{"compound": "Cu₂CaO₂", "space_group": "I4₁/amd", "system": "neutral vacant O site, under oxygen-rich conditions", "method": "ML-r2SCAN", "E_f [eV]": 4.03}
{"compound": "YFe8Co4", "space_group": "I4/mmm", "method": "ML-r2SCAN", "ħω_p [eV]": 4.11}
{"compound": "ordered Sn₀.₅Ge₀.₅Sb", "space_group": "R3m", "system": "Sn vacancy (Va_Sn) diffusion, ion charge: 2, path: the easiest", "method": "ML-r²SCAN+rVV10 on a learned potential's paths", "migration energy ΔE_m [eV]": 0.70}
{"compound": "Nb₅Cu₅B₂Pd₆Ru₆", "space_group": "I4/mmm", "method": "ML-r2SCAN", "ħω_p [eV]": 2.92}
{"compound": "BiTl2BS6", "space_group": "P21/m", "method": "ML-r²SCAN and r²SCAN+rVV10", "high-frequency relative permittivity": 8.3}
{"compound": "Bi₂Ra₂O₇", "space_group": "Imma", "system": "(011) surface plane", "method": "ML-r²SCAN+U+rVV10", "ionization energy [eV]": 5.20}
{"compound": "Sb₂InAlS₄", "space_group": "I4̄", "system": "vacant Sb site", "method": "ML-r²SCAN with HSE06 band edges", "remark": "further charges may be stable", "(−/0) level relative to the valence band maximum [eV]": 0.40}
{"compound": "Sc2FeGa3", "space_group": "P-1", "system": "(1-11) surface", "method": "ML-r2SCAN", "E_ad of C using r²SCAN [eV]": 1.69}